# Estimates from a network trained on simulations for known or invented materials (not first-principles results)

Crystal & Symmetry & System & Functional & Remark & Result \\
\hline
Fe3Rb4Sb2O10 & P-1 & - & ML-r2SCAN+U & without LO-TO splitting & highest Γ-point phonon frequency 739 cm^-1 \\
Rh3Pd & P63/mmc & (0001) surface & ML-RPBE & - & H adsorption energy (RPBE) -0.4 eV \\
Mn3Ta & P3m1 & (01-12) surface & ML-DFT-r2SCAN & - & surface energy 2.3 J/m² \\
amorphous Ge26Sb18Ga7Se49 & - & - & ML-r2SCAN+rVV10 & a learned potential made the glass & energy of formation ΔEf -0.2 eV per atom \\
P42/mnm V8N(100) on Aem2 Bi2TeO5(100) & - & - & ML-r2SCAN+rVV10 with HSE06 band edges & this method failed a lab check & n-type Schottky barrier 1.2 eV \\
Mg5Si3 & I4/mcm & - & ML-DFT-r2SCAN & - & predicted E_gap 0.0 eV \\
TlCs4F5 & I4 & - & ML-DFT-r2SCAN & - & me* 1.0 m0 \\
Cu3Au(111) on BaF2(110) (fluorite structure) & - & - & ML-r2SCAN+rVV10 & this method failed a lab check & work of separation W_sep 0.4 J/m² \\
Ra3MoO6 & Fm-3m & (100) surface & ML-DFT-r2SCAN & - & ionization potential (IP) 3.8 eV \\
amorphous SiO2–HfO2 dielectric stack incorporating a layer of Mg–Zr–O with cation fractions of 75% Mg and 25% Zr & - & - & ML-DFT-r2SCAN & a learned potential made the glass; this method failed a lab check; the HfO2 is largely crystalline & Vth change -0.28 V \\
Lu3Ga5O12 garnet & - & - & ML-DFT-r2SCAN & - & αV/3 at 300 K 7 ×10⁻⁶ K⁻¹ \\
MnCu2GeTe4 & I-42m & (1 0 2) surface & ML-r2SCAN+D4 & - & ionization potential (IP) 5.1 eV \\
Mg2Y2O5 & Pnnm & - & ML-DFT-r2SCAN & - & hole eff. mass 2.0 m0 \\
amorphous Ge60Se28S12 & - & - & ML-r2SCAN+rVV10 & a learned potential made the glass & mass density (ρ) 4.6 g cm⁻³ \\
beta-zinc oxalate & - & S substitutional on O (SO), in the growth that favours it most & ML-r2SCAN with HSE06 band edges & further charges may be stable & formation energy with the Fermi level at midgap 1.3 eV \\
SrMgO2 & I-42d & - & ML-DFT-r2SCAN & - & average LTC at 300 K excluding isotope scattering, from r2SCAN Boltzmann transport calculations 5 W m⁻¹ K⁻¹ \\
AuNi3Co4Rb2O10 & P-1 & - & ML-r2SCAN+U & - & B0 93 GPa \\
ZnYSi2 & R-3m & - & ML-DFT-r2SCAN & - & B0 86 GPa \\
CoCu2HoBa2O7 & Pmmm & neutral Cu-site vacancy (VCu), Cu-rich & ML-DFT-r2SCAN & - & formation enthalpy 1.8 eV \\
bilayer TaCoTe4 & - & - & ML-r2SCAN+rVV10 & this method failed a lab check & ideal work of separation 0.36 J/m² \\
SrZn4Rh5 & P4/mmm & - & ML-DFT-r2SCAN & - & heat of formation -0.3 eV per atom \\
CsAg3ZrSe4 & P-43m & - & ML-r2SCAN+rVV10 & - & me* 0.3 m0 \\
P-6m2 LiPd(0001) on Fm-3m BaSe(100) & - & - & ML-r2SCAN+rVV10 with HSE06 band edges & this method failed a lab check & n-type Schottky barrier 0.6 eV \\
interface between crystalline Hf3PtN4 and a-HfO2 & - & - & ML-DFT-r2SCAN & a learned potential made the glass; this method failed a lab check & effective metal work function 4.2 eV \\